Neural-network predictions (not first-principles results).

* Rh2Ni3Al2BaO12 in #119: ML-r2SCAN+U plasma frequency ω_p 1.0 eV
* Au2Ho4O9 in #60: ML-DFT-r2SCAN B_0 144 GPa